hafnium (0001) on a Ti-terminated Mn5Si3-structured pentatitanium trisilicide (10−11) substrate was studied in ML-r²SCAN+rVV10 (remark: this method failed a lab check), where its work of adhesion (limited to the metal's work of cohesion) equals 3.87 J/m².

Au(001) on TiO2-ended BaTiO3(001) (cubic perovskite structure) was studied in ML-r²SCAN+rVV10 (remark: this method failed a lab check), where its work of adhesion (limited to the metal's work of cohesion) equals 0.96 J/m².

Within ML-r²SCAN+rVV10, lead (111) on a rhombohedral perovskite-structured lanthanum aluminate (11−20) substrate (remark: this method failed a lab check) is found to have a work of adhesion (limited to the metal's work of cohesion) of 0.51 J/m².

Within ML-r²SCAN+rVV10, Ca(111) on MgO(110) (rock salt structure) (remark: this method failed a lab check) is found to have a work of adhesion (limited to the metal's work of cohesion) of 1.20 J/m².

Tl(0001) on LaOBr(001) (matlockite structure) was studied in ML-r²SCAN+rVV10 (remark: this method failed a lab check), where its work of adhesion (limited to the metal's work of cohesion) equals 0.269 J/m².

Within ML-r²SCAN+rVV10, cobalt aluminide (110) on a delafossite-structured PtCoO₂ (01−12) substrate (remark: this method failed a lab check) is found to have a work of adhesion (limited to the metal's work of cohesion) of 2.81 J/m².

Within ML-r²SCAN+rVV10, ruthenium aluminide (110) on an ilmenite-structured magnesium titanate (10−14) substrate (remark: this method failed a lab check) is found to have a work of adhesion (limited to the metal's work of cohesion) of 1.24 J/m².

Within ML-r²SCAN+rVV10, strontium (111) on a zabuyelite-structured lithium carbonate (001) substrate (remark: this method failed a lab check) is found to have a work of adhesion (limited to the metal's work of cohesion) of 0.364 J/m².

palladium (111) on a B-type pentoxide-structured tantalum pentoxide (110) substrate was studied in ML-r²SCAN+rVV10 (remark: this method failed a lab check), where its work of adhesion (limited to the metal's work of cohesion) equals 1.22 J/m².

rhodium (001) on a MnP-structured nickel germanide (111) substrate was studied in ML-r²SCAN+rVV10 (remark: this method failed a lab check), where its work of adhesion (limited to the metal's work of cohesion) equals 4.06 J/m².

Within ML-r²SCAN+rVV10, Ta(110) on CeO2(111) (fluorite structure) (remark: this method failed a lab check) is found to have a work of adhesion (limited to the metal's work of cohesion) of 2.91 J/m².

Within ML-r²SCAN+rVV10, ruthenium (0001) on a rutile-structured ruthenium dioxide (100) substrate (remark: this method failed a lab check) is found to have a work of adhesion (limited to the metal's work of cohesion) of 2.87 J/m².

Within ML-r²SCAN+rVV10, titanium nitride (001) on a Sr-terminated cubic perovskite-structured SrVO₃ (001) substrate (remark: this method failed a lab check) is found to have a work of adhesion (limited to the metal's work of cohesion) of 0.91 J/m².

Ba(110) on BeO(10−10) (wurtzite structure) was studied in ML-r²SCAN+rVV10 (remark: this method failed a lab check), where its work of adhesion (limited to the metal's work of cohesion) equals 0.51 J/m².

Within ML-r²SCAN+rVV10, lead (001) on a TaN-terminated ε-Fe2N-structured ditantalum nitride (11−21) substrate (remark: this method failed a lab check) is found to have a work of adhesion (limited to the metal's work of cohesion) of 0.92 J/m².

ruthenium (0001) on a CrB-structured tantalum monoboride (111) substrate was studied in ML-r²SCAN+rVV10 (remark: this method failed a lab check), where its work of adhesion (limited to the metal's work of cohesion) equals 5.3 J/m².